Estimates for ideal, clean interfaces

- LaRu2(100) grown on calcium orthogermanate (010): ML-r2SCAN+rVV10 (remark: this method failed a lab check: work of separation) ideal work of separation (W_sep) 1.54 J/m²
- ruthenium diboride (110) grown on potassium cuprate(III) (110): ML-r2SCAN+rVV10 (remark: this method failed a lab check: work of separation) ideal work of separation (W_sep) 1.2 J/m²
- dinickel boride (110) grown on LaCd(111): ML-r2SCAN+rVV10 ideal work of separation (W_sep) 3.27 J/m²
- SrN6(011) grown on lanthanum copper oxyselenide (102): ML-r2SCAN+rVV10 ideal work of separation (W_sep) 0.49 J/m²
- chromium(100) grown on MgAu(111): ML-r2SCAN+rVV10 ideal work of separation (W_sep) 2.54 J/m²
- P4/mmm CuAu(001) on Pm-3m ThRh3(100): ML-r2SCAN+rVV10 ideal work of separation (W_sep) 4.89 J/m²
- Co2Al9(001) grown on Ir3Ge7(100): ML-r2SCAN+rVV10 ideal work of separation (W_sep) 2.7 J/m²
- molybdenum diphosphide (010) grown on palladium(100): ML-r2SCAN+rVV10 ideal work of separation (W_sep) 3.57 J/m²
- TmTl(100) grown on ruthenium(0001): ML-r2SCAN+rVV10 ideal work of separation (W_sep) 3.82 J/m²
- Cu3Au(110) grown on ruthenium diphosphide (010): ML-r2SCAN+rVV10 (remark: this method failed a lab check: work of separation) ideal work of separation (W_sep) 2.37 J/m²
- titanium nitride (100) grown on RuGe(100): ML-r2SCAN+rVV10 (remark: this method failed a lab check: work of separation) ideal work of separation (W_sep) 2.13 J/m²
- silver subfluoride (01-11) grown on zirconium(0001): ML-r2SCAN+rVV10 ideal work of separation (W_sep) 3.72 J/m²
- magnesium diboride (10-11) grown on barium selenide (100): ML-r2SCAN+rVV10 (remark: this method failed a lab check: work of separation) ideal work of separation (W_sep) 0.66 J/m²
- Pnma LaGaO3(001) on Pnma SrSnO3(001): ML-r2SCAN+rVV10 ideal work of separation (W_sep) 3.04 J/m²
- niobium gallium carbide (0001) grown on lanthanum monoselenide (100): ML-r2SCAN+rVV10 ideal work of separation (W_sep) 1.99 J/m²
- lead zirconate (001) grown on magnesium oxide (100): ML-r2SCAN+rVV10 ideal work of separation (W_sep) 1.98 J/m²
- Fm-3m Pb(111) on P6/mmm YSi2(10-10): ML-r2SCAN+rVV10 ideal work of separation (W_sep) 1.1 J/m²
- TiGa3(001) grown on Ti2InN(0001): ML-r2SCAN+rVV10 ideal work of separation (W_sep) 4.31 J/m²
- platinum manganese (001) grown on manganese arsenide (10-10): ML-r2SCAN+rVV10 ideal work of separation (W_sep) 2.52 J/m²
- Fm-3m Pb(100) on R-3c Cr2O3(0001): ML-r2SCAN+rVV10 (remark: this method failed a lab check: work of separation) ideal work of separation (W_sep) 1.18 J/m²
- tantalum diboride (10-11) grown on niobium arsenide (101): ML-r2SCAN+rVV10 ideal work of separation (W_sep) 2.35 J/m²
- Pnma Ni2Ge(001) on P213 RuGe(100): ML-r2SCAN+rVV10 (remark: this method failed a lab check: work of separation) ideal work of separation (W_sep) 3.35 J/m²
- MgCu2(100) grown on chromium(100): ML-r2SCAN+rVV10 ideal work of separation (W_sep) 3.15 J/m²
- Pm-3m TmAu(111) on I4/mmm Ba2SnO4(001): ML-r2SCAN+rVV10 (remark: this method failed a lab check: work of separation) ideal work of separation (W_sep) 1.4 J/m²